Predictions of a model fitted to DFT for known or invented materials.

With ML-r2SCAN+rVV10 with HSE06 band edges, we obtain for monolayer phosphorene on AuIn2(111) (remark: this method failed a lab check) a barrier height ΦBn of 0.37 eV.
With ML-DFT (r2SCAN), we obtain for Lu3Nb on a-SiO2 (remark: a learned potential made the glass) an unrelaxed work of adhesion of 3.46 J m⁻².
Calculations on monoclinic AgCu2NbSe4 (#4) with ML-DFT (r2SCAN) yield a bulk modulus B of 27.9 GPa.
With ML-DFT (r2SCAN), we obtain for cubic NiIr2As (#225) an elastic shear modulus of 57 GPa.
Calculations on the (100) surface of K2MgGeO4 (Pca21) with ML-r2SCAN+D4 yield a valence band maximum below the vacuum level of 4.54 eV.
Calculations on a MnSi/O-terminated diamond(110) Schottky contact with ML-DFT (r2SCAN) yield an areal energy density of the interface of -0.87 J m⁻².
With an ML model of the study of adsorption in HSE06+D4 (starting from r2SCAN's structures), we obtain for the (001) surface of YFe2B2 (I4/mmm) a HSE06-D4 Ead of S of -3.42 eV.
With ML-DFT (r2SCAN), we obtain for the (010) surface plane of orthorhombic Cd2HgS3 (#44) (from the bulk band edges) a valence band maximum below the vacuum level of 6.17 eV.